Estimates, from a fitted model

# ML-estimated forbidden gap [eV]; ML-estimated Young's modulus E [gigapascals]; ML-estimated formation enthalpy [eV/atom]; ML-estimated room-temperature thermal conductivity [W/mK]
GaBaKSe3 [Pnma, orthorhombic] is 2.78 34.4 -1.54 0.93
Zn0.43Mg0.57Ga2O4 is 4.80 226 -2.38 8.1
BaDyIn3Ga2S10 is 2.62 56 -1.26 0.75
CaSSeO is 2.13 43.8 -1.66 1.83
Ba4Ti0.8Pt2.2O10 is 2.11 112 -2.31 1.61
Cr2BaTeO9 is 1.77 64 -1.96 2.05
KVCu2S4 is 1.46 38.6 -0.87 1.60
Ga1.9Cu0.1Se2.7 is 1.97 58 -0.79 2.14
K3O2SbS11 [Cc, monoclinic] is 2.45 19.5 -0.66 0.82
HoInEu2Te5 is 1.09 48.0 -1.41 0.76
EuGe0.75HgS4Sn0.25 is 2.26 49.6 -1.03 0.91
Si0.06Ge0.94 is 0.78 118 -0.03 15.3
NaInZn3S5 [P1] is 3.09 60 -1.03 2.80
H3.94Li0.06CuBa2O2 is 2.88 59 -1.33 1.54
SrSi1.6C0.4 is 0.89 90 -0.35 5.3
C24H56BiCl9N4 is 3.37 12.1 -0.19 1.61
Os2N2O7 is 1.57 63 -0.59 5.6
Al2TiK2S6 is 2.08 40.1 -1.52 1.14
FeHo3AsSe7 is 0.93 72 -1.38 0.92
Ge1.01Te0.9Se0.1 is 0.65 52 -0.21 1.25
Ho3Cs3P4S16 is 3.12 30.5 -1.30 0.90
SnGa2S4 is 2.46 48.6 -0.77 1.34
AlSeHgSb [R3m] is 0.82 58 -0.37 1.77
Ba3SiSe5 is 2.88 46.6 -1.82 0.80